Compound, Symmetry, Functional, Nitrogen adsorption energy calculated with the RPBE functional [eV]
SnHgCu4 (100) surface, F-43m, ML-RPBE, 1.80